Surrogate-model predictions

Compound, Method, Remark, W_sep [J m⁻²]
Pnnm CrB4(001) on Pnma PbBr2(001), ML-predicted r2SCAN+rVV10, this method failed a lab check: work of separation, 0.8
P63mc Ru7B3(0001) on P-3m1 CaCd2As2(0001), ML-predicted r2SCAN+rVV10, this method failed a lab check: work of separation, 2.6
α-Pt2Si(100) on tetragonal Ta2Si(101), ML-predicted r2SCAN+rVV10, -, 4
antifluorite Ir2P(100) on rock-salt NdTe(100), ML-predicted r2SCAN+rVV10, -, 3.1